Surrogate-model predictions

{"formula": "PdTe(0001)/RbSmSe₂(0001) stack", "xc": "surrogate r2SCAN+rVV10", "remark": "this method failed a lab check: work of separation", "interfacial work of separation [J/m2]": 0.48}
{"formula": "Fe(110)/Sb₂Se₃(101) stack", "xc": "surrogate r2SCAN+rVV10", "remark": "this method failed a lab check: work of separation", "interfacial work of separation [J/m2]": 2.34}
{"formula": "CoAl(110)/PbZrO₃(001) stack", "xc": "surrogate r2SCAN+rVV10", "remark": "this method failed a lab check: work of separation", "interfacial work of separation [J/m2]": 1.36}
{"formula": "Pnma ZrGe(010) on I4/mmm Pt2Si(101)", "xc": "surrogate r2SCAN+rVV10", "interfacial work of separation [J/m2]": 2.92}